formula; symmetry; theory; result
AlAu₃; I4/mmm; ML-r²SCAN; plasma energy ħω_p 7.69 eV
Ti2HfP; P63/mmc; ML-r²SCAN; plasma energy ħω_p 3.12 eV
MgTaIr2; P63/m; ML-r²SCAN; plasma energy ħω_p 3.54 eV
NbZr2RuCu2Ga3; Amm2; ML-r²SCAN; plasma energy ħω_p 2.47 eV
Au₄InY₅; P4/mmm; ML-r²SCAN; plasma energy ħω_p 4.36 eV
CuLaMg; P6₃/mmc; ML-r²SCAN, from the Fermi surface; average plasma frequency 3.89 eV
La8SrIr5; I-4; ML-r²SCAN; plasma energy ħω_p 1.76 eV
Ba₃Ir; Cmcm; ML-r²SCAN+rVV10; plasma energy ħω_p 2.27 eV
IrMnP; P2₁/m; ML-r²SCAN; plasma energy ħω_p 2.52 eV
AgHfSc₂; Fm3̄m; ML-r²SCAN, from the Fermi surface; average plasma frequency 3.35 eV
Ir₃NiSi₄; Pm; ML-r²SCAN; plasma energy ħω_p 3.66 eV
AlLa₃Zn₃; C2/m; ML-r²SCAN; plasma energy ħω_p 2.16 eV
Mn3PtN; Pm-3m; ML-r²SCAN; plasma energy ħω_p 2.91 eV
Bi₄Ca₂CuRh₃; P4̄m2; ML-r²SCAN; plasma energy ħω_p 4.00 eV
La6Ni3Ge5Pt6; Immm; ML-r²SCAN; plasma energy ħω_p 2.51 eV
Pd₈YZn₂; Pmmn; ML-r²SCAN; plasma energy ħω_p 3.63 eV
CaIn₉Y₂; P4/mmm; ML-r²SCAN; plasma energy ħω_p 5.88 eV
Sr2LaNb9In3Ir; R-3m; ML-r²SCAN; plasma energy ħω_p 2.75 eV
BaWSi4; Pbam; ML-r²SCAN; plasma energy ħω_p 2.12 eV
Ag₆Ga₃Mg₂; P1̄; ML-r²SCAN; plasma energy ħω_p 5.56 eV
CaZrSb2; Fd-3m; ML-r²SCAN; plasma energy ħω_p 2.22 eV
Mg₂Ni₃Sn₃; P6₃/mcm; ML-r²SCAN; plasma energy ħω_p 4.12 eV
Ag₃Ir₄La₅Sr₈; C2/m; ML-r²SCAN; plasma energy ħω_p 1.81 eV
Cu₂GeRu₅Si₂; P4/mbm; ML-r²SCAN; plasma energy ħω_p 3.68 eV